Machine-learning estimates, not calculations

Q: What does estimated r2SCAN+rVV10 give for Ta₂Se (001) (P4/nmm) on top of MoO₃ (100) (Pnma) (remark: this method failed a lab check: work of separation)?
A: The interface separation energy is 0.41 J m-2.

Task: estimate the estimated r2SCAN+rVV10 result for TaNi₂ (001) (I4/mmm) on top of Pt (110) (Fm3̄m).
Answer: interface separation energy 4.99 J m-2

Q: What does estimated r2SCAN+rVV10 give for P-421c Pd4S(110) on P6/mmm NbAu2(10-10)?
A: The interface separation energy is 5.17 J m-2.

Task: estimate the estimated r2SCAN+rVV10 result for Fm-3m ThGe(100) on Pa-3 RuTe2(100) (remark: this method failed a lab check: work of separation).
Answer: interface separation energy 1.23 J m-2